A fitted model's guesses for materials that may not exist (not calculations).

We ran ML-r²SCAN on a (001)-oriented surface of CsBaP (space group Pnma, no. 62) and found that its ionization energy is 1.8 eV.
When a (101)-oriented surface of SbCuP2O8 (space group P-1, no. 2) is calculated with ML-r²SCAN, the ionization energy is 7.1 eV.
When a (111)-oriented surface of NaCa3Si2N5 (space group C2/c, no. 15) is calculated with ML-r²SCAN, the ionization energy is 2.9 eV.
When a (121)-oriented surface of MoSe3 (molybdenum triselenide) (space group Pbcn, no. 60) is calculated with ML-GGA-PBEsol, the ionization energy is 5.1 eV.
When a (110)-oriented surface of SbTeI (antimony telluroiodide) (space group F-43m, no. 216) is calculated with ML-r2SCAN+rVV10, the ionization energy is 5.4 eV.
When the (110) surface of Er2TeO6 (space group P42/mnm) is calculated with ML-r2SCAN+U (remark: 4f levels left out), the ionization energy is 6.9 eV.
We ran ML-r2SCAN+rVV10 on a (001)-oriented surface of Ba2ZrO4 (space group P21/c, no. 14) and found that its ionization energy is 4.2 eV.
We ran ML-r²SCAN on the (101) surface of Mg3Mn2N4 (space group Pnma) and found that its ionization energy is 3.4 eV.
We ran ML-r²SCAN on a (2-1-12)-oriented surface of InTiSbO6 (space group P312, no. 149) and found that its ionization energy is 7.5 eV.
We ran ML-r2SCAN+rVV10 on a (001)-oriented surface of ZrSeO2 (space group P21/m, no. 11) and found that its ionization energy is 5.6 eV.
When a (100)-oriented surface of Cs2SrH4 (space group Cmce, no. 64) is calculated with ML-r²SCAN, the ionization energy is 3.9 eV.
When a (110)-oriented surface of Zr(TeO3)2 (space group P41212, no. 92) is calculated with ML-r2SCAN+rVV10, the ionization energy is 6.5 eV.